CaFe3Si2O9H(010) surface (space group No. 14), from the bulk band edges
functional: ML-r2SCAN+U
ionization potential (IP): 5.59 eV

PbPtS4(001) surface (space group No. 10), from the bulk band edges
functional: ML-HSE06 hybrid DFT
ionization potential (IP): 6.22 eV

Ti8Be6Pb2Sr7O31(21-1) surface (space group No. 3), from the bulk band edges
functional: ML-HSE06 hybrid DFT
ionization potential (IP): 6.35 eV

GaZn3YBaO7(10-10) surface (space group No. 186), from the bulk band edges
functional: ML-r2SCAN meta-GGA
ionization potential (IP): 5.57 eV

Cd2AgIO6(2-1-13) surface (space group No. 146), from the bulk band edges
functional: ML-HSE06 hybrid DFT
ionization potential (IP): 7.14 eV

YI3(10-17) surface (space group No. 148), from the bulk band edges
functional: ML-HSE06 hybrid DFT
ionization potential (IP): 7.08 eV

NbTaLu2O8(100) surface (space group No. 14), from the bulk band edges
functional: ML-r2SCAN meta-GGA
ionization potential (IP): 7.27 eV

MnNd2BaTe5(101) surface (space group No. 140), from the bulk band edges
functional: ML-r2SCAN meta-GGA
remark: 4f levels left out
ionization potential (IP): 4.88 eV

K2NaLaO3 (space group P21/c), (010) surface, from the bulk band edges
functional: ML-HSE06 hybrid DFT
ionization potential (IP): 3.63 eV

MgIn2SiN4 (space group Pna21), (010) surface, from the bulk band edges
functional: ML-r2SCAN meta-GGA
ionization potential (IP): 5.29 eV

K14LaTcSi4O20 (space group I-4), (100) surface, from the bulk band edges
functional: ML-HSE06 hybrid DFT
ionization potential (IP): 4.03 eV

SrCu2Se2 (space group Fddd), (102) surface, from the bulk band edges
functional: ML-HSE06 hybrid DFT
ionization potential (IP): 4.56 eV

monoclinic MnNiLa2O6(10-1) surface, from the bulk band edges
functional: ML-r2SCAN+U
ionization potential (IP): 5.79 eV

ZnGeSb2(001) surface (space group No. 122), from the bulk band edges
functional: ML-r2SCAN+rVV10
ionization potential (IP): 4.59 eV

ScTaO4 (space group P2/c), (010) surface, from the bulk band edges
functional: ML-HSE06 hybrid DFT
ionization potential (IP): 8.13 eV

PbC2O4(10-1) surface (space group No. 15), from the bulk band edges
functional: ML-HSE06 hybrid DFT
ionization potential (IP): 7.30 eV

LaBN2 (space group R-3c), (11-26) surface, from the bulk band edges
functional: ML-r2SCAN+rVV10
ionization potential (IP): 3.91 eV

Co6Ba2O13(100) surface (space group No. 12), from the bulk band edges
functional: ML-HSE06 hybrid DFT
ionization potential (IP): 4.36 eV

Y2MoO7(11-1) surface (space group No. 13), from the bulk band edges
functional: ML-r2SCAN meta-GGA
ionization potential (IP): 6.90 eV

AgSc4FrO7(10-11) surface (space group No. 194), from the bulk band edges
functional: ML-r2SCAN meta-GGA
ionization potential (IP): 3.96 eV

Pt3Ba8S5(100) surface (space group No. 215), from the bulk band edges
functional: ML-r2SCAN meta-GGA
ionization potential (IP): 4.05 eV

La3Ac2Sb2N3(100) surface (space group No. 36), from the bulk band edges
functional: ML-r2SCAN meta-GGA
ionization potential (IP): 2.80 eV

ScTmO3(11-20) surface (space group No. 185), from the bulk band edges
functional: ML-HSE06 hybrid DFT
remark: 4f levels left out
ionization potential (IP): 6.65 eV

VO2F(10-1) surface (space group No. 9), from the bulk band edges
functional: ML-HSE06 hybrid DFT
ionization potential (IP): 9.88 eV

MnFeF4 (space group Cmmm), (010) surface, from the bulk band edges
functional: ML-r2SCAN+U
ionization potential (IP): 5.66 eV

RuBa2TlO6(331) surface (space group No. 225), from the bulk band edges
functional: ML-r2SCAN+U
ionization potential (IP): 5.13 eV

CeRb2S2F4(110) surface (space group No. 12), from the bulk band edges
functional: ML-r2SCAN+rVV10
ionization potential (IP): 4.93 eV

ZnPd2Se3(010) surface (space group No. 9), from the bulk band edges
functional: ML-HSE06 hybrid DFT
ionization potential (IP): 6.00 eV

Sb2OsH6(110) surface (space group No. 225), from the bulk band edges
functional: ML-r2SCAN meta-GGA
ionization potential (IP): 5.01 eV

Np2CsO7(010) surface (space group No. 6), from the bulk band edges
functional: ML-r2SCAN+U
ionization potential (IP): 5.63 eV

Cu6Ge3Te3Se2S4(021) surface (space group No. 53), from the bulk band edges
functional: ML-HSE06 hybrid DFT
ionization potential (IP): 5.49 eV

Cu2WO5 (space group C2/m), (131) surface, from the bulk band edges
functional: ML-r2SCAN+U
ionization potential (IP): 6.82 eV